Estimates for ideal, clean interfaces

According to estimated r²SCAN+rVV10, P63/mmc Zr(10-10) on P63/mmc Cr2AlC(0001) has a work of interfacial separation of 4.42 J m⁻².
At the estimated r²SCAN+rVV10 level, P63/mmc Hf(10-11) on Pm-3m ThRh3(110) shows a work of interfacial separation of 5.65 J m⁻².